Output of a DFT surrogate:

Compound, Space group, Case, Theory, Remark, Result
MgVSe2, "C2/c, monoclinic", -, ML-HSE06, -, estimated Eg 2.62 eV
Ba4ZnNi2O8, "P4_2/mmc, tetragonal", "one nickel and one zinc atom with their lattice sites swapped, charge: 0", ML-r2SCAN, -, formation energy of a close antisite pair 0.79 eV
Fe3InGe2(20-21) surface, "P6/mmm, hexagonal", -, ML-r2SCAN, -, work function φ 4.38 eV
Ca2Pt4Ga3Sn, P-4m2, -, ML-r2SCAN, -, estimated Eg 0.00 eV
Ag2InAlTe4, "I-4, tetragonal", Ti_Al, ML-r2SCAN+rVV10 with HSE06 band edges, further charges may be stable, trap level Et − Ev (1+/0) 0.49 eV
RbCuVCl6, "C2, monoclinic", -, ML-r2SCAN+U+rVV10, -, effective mass of holes 11.8 m_e
Mg5Pt6Ge, "Cmmm, orthorhombic", -, ML-r2SCAN, -, plasma frequency ωp 6.03 eV
a-(SiO2)0.58(Sc2O3)0.183(SrO)0.237, -, -, ML-r2SCAN, a learned potential made the glass, ΔE_form -3.27 eV atom⁻¹
CaS3, P-421m, Ca vacancy, ML-HSE06, further charges may be stable, trap level Et − Ev (0/1-) 0.44 eV
amorphous Hf45Ti28Ge16La11 oxide, -, -, ML-r2SCAN, a learned potential made the glass, low-frequency dielectric constant 19.2
"cubic InSb(110)/orthorhombic Sr3P4(100) interface, fit 3", -, -, ML-r2SCAN+rVV10, this method failed a lab check, W_sep 0.80 J/m2
LiMgAlMo3O12, P-1, -, ML-r2SCAN, -, "isotope-pure κph at T = 300 K, averaged over directions (BTE, r2SCAN) 1.52 W/m·K"
Pb4TiO6, "Cc, monoclinic", Ru_Ti, "an ML model of the study of a defect (r2SCAN, against HSE06's band edges)", further charges may be stable, defect formation energy at mid-gap under the most favorable growth conditions 0.97 eV
BaAg2S2, "Immm, orthorhombic", H_i, ML-DD-RSH-CAM, further charges may be stable, trap level Et − Ev (1+/0) 1.91 eV
BaCa3Mg8N8, "P2_1, monoclinic", -, ML-r2SCAN+rVV10, -, ΔEf -0.94 eV atom⁻¹
amorphous Al71Ni19Si10 oxide, -, -, ML-r2SCAN with HSE06's shift, a learned potential made the glass; this method failed a lab check, estimated Tauc-plot optical bandgap 4.82 eV
VRhIrGa, R3m, -, ML-r2SCAN, -, plasma frequency ωp 2.04 eV
Pt(111) on top of orthorhombic perovskite-type LaInO3(010), -, -, ML-r2SCAN+rVV10 with HSE06 band edges, -, Ec − EF at the interface 2.47 eV
B5Sb5H18C6Se2, "P1, triclinic", -, ML-r2SCAN+rVV10, -, ΔEf -0.07 eV atom⁻¹
a-Al0.54Ta0.31Y0.15O0.98N0.55, -, -, an ML model of a learned potential, -, mass per unit volume 5.43 g/cm^3
Fe2AuAl3, P4/mmm, -, ML-r2SCAN, -, plasma frequency ωp 3.67 eV
a-Si0.88Al0.12O1.01N0.62, -, -, an ML model of a learned potential, -, mass per unit volume 2.65 g/cm^3
LaTiO3Br, "C2/m, monoclinic", -, ML-r2SCAN, -, electron band mass 9.0 m_e
CuCd2InS4, "I-42m, tetragonal", -, ML-HSE06, -, estimated Eg 1.49 eV
a-SiO2/a-HfO2 interface with Ti–Lu oxide interlayer (cation ratio 75:25), -, -, ML-r2SCAN, a learned potential made the glass; this method failed a lab check; the HfO2 is largely crystalline, shift in threshold voltage -0.063 V
Sc2ZrTiO, P4/mmm, -, ML-r2SCAN, -, plasma frequency ωp 2.21 eV
Cs2TeSe3, "P2_1/c, monoclinic", "neutral V_Se, in the selenium-rich limit", ML-r2SCAN, -, E_f 0.90 eV
Pd(001) on top of olivine-type BeAl2O4(100), -, -, ML-r2SCAN+rVV10, this method failed a lab check, W_sep 1.75 J/m2
Sr2HfTi8O20, I422, (111) surface, ML-r2SCAN, -, ionisation energy 6.69 eV
Zn2NiSn2As2Pd7, "Imma, orthorhombic", -, ML-r2SCAN, -, plasma frequency ωp 3.90 eV
Cs4SBr2, "I4_1/amd, tetragonal", -, ML-r2SCAN+rVV10, -, ΔEf -1.65 eV atom⁻¹
a-Ga25Ge30Se45 (at.%), -, -, ML-r2SCAN+rVV10, a learned potential made the glass, Young's modulus 46.4 GPa